Approximate values: calculated results with some random noise added.

The approximate r²SCAN prediction for the interface segregation energy E_seg with respect to bulk Si of Se in place of Ge or Si at the interface of Ge on Si(111) (1.95×10¹⁴ per cm²) is about 0.04 eV.
Checked the approximate HSE segregation energy E_seg from the Si0.5Ge0.5 interior for Bi substituting for Ge or Si at the Si0.5Ge0.5/Si(111) heterointerface (1.95·10¹⁴ at./cm²) (remark: the alloy is an ordered stand-in) and got about -0.02 eV.
Turning to an interfacial Se_Ge or Se_Si defect in the Ge/Si(110) heterostructure (1.59·10¹⁴ at./cm²), the approximate HSE interface segregation energy E_seg with respect to bulk Si amounts to about -0.18 eV.
At the approximate HSE level, the interface segregation energy E_seg with respect to bulk Ge for substitutional Sb on Ge or Si sites at the Si0.5Ge0.5/Ge(001) interface (1.55·10¹⁴ at./cm²) (remark: the alloy is an ordered stand-in) is about -0.05 eV.
We consider Cu as an interstitial at the interface of Ge on Si(110) (1.59×10¹⁴ per cm²) (remark: another sort of site lies lower), for which the approximate HSE interface segregation energy E_seg with respect to bulk Si is 0.11 eV.
The table lists the approximate r²SCAN segregation energy E_seg from the Si0.75Ge0.25 interior for Be substituting for Ge or Si at the Si0.75Ge0.25/Si(001) heterointerface (0.84·10¹⁴ at./cm²) (remark: the alloy is an ordered stand-in) as 0.01 eV.
Here the interface segregation energy E_seg with respect to bulk Si for Al_Si at the GaP/Si(001) heterointerface (0.84·10¹⁴ at./cm²) is given by approximate r²SCAN as about -1.01 eV.
